Estimates, from a fitted model

# ML-estimated melting point T_m [K]; ML-estimated total thermal conductivity [W/(m K)]; ML-estimated elastic modulus [GPa]
CsSn2I5 = 645 0.37 18
Gd2Co = 1017 4.8 41
Ag0.029Bi1.34Sb0.551S3.08 = 947 0.71 43
Na8CeO6 = 1287 3.6 90
Zn3Ni = 1123 100 130
Cs3K9La4Br24 = 944 0.55 17
Rh2Se3 = 1376 4.0 140
DyMgBr5 = 890 0.9 25